# Machine-learning estimates for possibly hypothetical materials (not simulated directly)

When the titanium vanadium selenide TiVSe3 (space group R-3) is calculated with ML-HSE06, the predicted energy band gap is 0.77 eV. When the silver beryllium tin sulfide Ag2BeSnS4 (space group I-4) is calculated with ML-HSE06, the predicted energy band gap is 2.09 eV. When the dysprosium copper silicide Dy2CuSi3 (space group P-4m2) is calculated with ML-HSEsol (remark: 4f levels left out), the predicted energy band gap is 0.00 eV. We ran ML-HSE06+D3 on PbC2S2O6F6 (space group R-3) and found that its predicted energy band gap is 7.15 eV. When Li2SiTe3 (space group Imm2) is calculated with ML-HSE06, the predicted energy band gap is 0.87 eV. We ran ML-HSE06 on the zinc beryllium sulfide ZnBeS2 (space group Pna2_1) and found that its predicted energy band gap is 4.60 eV. When LiY2CuSiSe3S3 (space group P2_1) is calculated with ML-HSE06, the predicted energy band gap is 2.67 eV. When the calcium iron antimonide Ca2Fe3Sb (space group P6_3/mmc) is calculated with ML-HSE06, the predicted energy band gap is 0.00 eV.